# Properties predicted by machine learning for materials that may not exist (not calculations)

1. Ba7ZrB6O18 (R-3, #148), barium antisite on the zirconium site (Ba(Zr)), at the defect's most favorable μ limit: ML-r2SCAN with HSE06 band edges (remark: further charges may be stable) formation energy with Fermi level in mid gap -0.17 eV
2. NpCu2Na2Se4 (C2/m, #12), pair of Na_Np and Np_Na antisite defects, charge: 0: ML-r2SCAN+rVV10 energy to exchange two nearby atoms 1.24 eV
3. GaRh3O6 (R-3, #148): ML-r²SCAN static dielectric constant 13.5
4. CuAu4Sn5 (P4/mmm, #123): ML-r²SCAN bulk modulus 84 GPa